Approximate values from a learned model for real and hypothetical materials (not simulated directly)

monoclinic Na₅O₆Tc [C2/m] by ML-r2SCAN meta-GGA -> effective mass (holes) 8.3 mₑ
AgGeSbTe [R3m] by ML-r2SCAN meta-GGA -> shear modulus G 14.9 GPa
KNaSr3Zr3Pd2 [P4/nmm] by ML-r2SCAN meta-GGA -> predicted VBM–CBM gap 0.00 eV
P12H22Cd5O14 [P-1] by ML-r²SCAN+rVV10 -> effective mass (holes) 5.1 mₑ
Nb3In on CdTe(001) by ML-r²SCAN with HSE06 band edges (remark: this method failed a lab check) -> electron barrier height 0.48 eV
film of rhombohedral potassium lanthanum sulfide (101̄4) on rhombohedral RbLaO₂(101̄4) by ML-r²SCAN+rVV10 (remark: this method failed a lab check) -> interfacial work of separation 0.76 J m-2
Ga3AsTeSe2 [Cm] by ML-r²SCAN+rVV10 -> directionally averaged lattice thermal conductivity κl at 300 K for a monoisotopic composition (Peierls–Boltzmann equation, r2SCAN) 7.4 W/(m·K)
film of hexagonal yttrium diboride (101̄0) on cubic lanthanum hafnate (110) by ML-r²SCAN+rVV10 (remark: this method failed a lab check) -> interfacial work of separation 1.53 J m-2
film of hexagonal InGaO₃(0001) on monoclinic V₂Se₉(110) by ML-r²SCAN+rVV10 (remark: this method failed a lab check) -> interfacial work of separation 0.65 J m-2
tetragonal HfPt₂Ru₂Sb₃Zr₄ [I4̄2d] by ML-r2SCAN meta-GGA -> bulk modulus 155 GPa
TbTaO4 [C2/c], (010) surface by ML-r2SCAN meta-GGA (remark: 4f levels left out) -> ionization potential 7.85 eV
(231) tetragonal InLiS₅Zn₃ surface [I4̄] by ML-r²SCAN+rVV10 -> ionization potential 6.23 eV
a-La₂O₃–SiO₂ (50.4 mol% La₂O₃, 49.6 mol% SiO₂) by ML-r2SCAN meta-GGA (remark: a learned potential made the glass) -> form. energy -3.47 eV/atom
CaY2Ge4O12 [P4/nbm], (001) surface by ML-r2SCAN meta-GGA -> ionization potential 5.44 eV
monoclinic Al₄As₃B₂Ge₃Ni₁₈ [P2₁/m] by ML-HSE06 hybrid DFT -> predicted VBM–CBM gap 0.00 eV
Mg3SnO [Pm-3m], As on O's site by an ML model of the study of a defect (r²SCAN, against HSE06's band edges) (remark: further charges may be stable) -> defect formation enthalpy at mid-gap EF under the growth conditions most favourable to the defect 3.01 eV
(010) orthorhombic K₂O₂Pt surface [Immm] by ML-r2SCAN meta-GGA -> ionization potential 2.61 eV
a-Si₀.₇₁Sc₀.₂₉O₁.₄₄N₀.₂₇ by ML-HSE06 hybrid DFT (remark: a learned potential made the glass) -> predicted bandgap with tail states 4.61 eV
triclinic Al₃Cu₂O₁₀Sc₃ [P1̄] by ML-r2SCAN meta-GGA -> electron effective mass 1.49 mₑ
orthorhombic NiO₄Sr₃ [Pmmn], O vacancy hopping, ion charge: -2, path: the easiest by ML-r²SCAN on a learned potential's paths -> barrier height for migration 1.09 eV
triclinic O₂Ta₁₁ [P1], Oᵢ migration, path: the easiest by ML-r²SCAN on a learned potential's paths -> barrier height for migration 1.81 eV
triclinic Ag₂B₁₃ [P1̄] by ML-r2SCAN meta-GGA -> enthalpy of formation 0.05 eV/atom
rhodium(001) on top of TaN-terminated ε-TaN-type tantalum nitride (0001) by ML-r²SCAN+rVV10 (remark: this method failed a lab check) -> interfacial work of separation 3.33 J m-2